Properties predicted by machine learning for materials that may not exist:

We ran ML-r2SCAN+rVV10 on non-crystalline Ga0.81La0.19OxNy (N/(N+O) = 0.59) (remark: a learned potential made the glass) and found that its formation energy is -1.4 eV per atom.

When non-crystalline Sn0.57Li0.31Ge0.12O1.535 is calculated with ML-r2SCAN+rVV10 (remark: a learned potential made the glass), the formation energy is -1.9 eV per atom.